Surrogate-model predictions

| compound | functional | remark | ideal work of separation [J m-2] |
|---|---|---|---|
| ZnRh2O4(100) on a SrSe(100) substrate | surrogate r2SCAN+rVV10 | - | 1.56 |
| Na(110) on an InSb(110) substrate | surrogate r2SCAN+rVV10 | this method failed a lab check: work of separation | 1.05 |
| LaPd3(100) on a WC(10-11) substrate | surrogate r2SCAN+rVV10 | - | 3.7 |
| Zr2Ni(211) on an Ir4Si5(001) substrate | surrogate r2SCAN+rVV10 | - | 4.33 |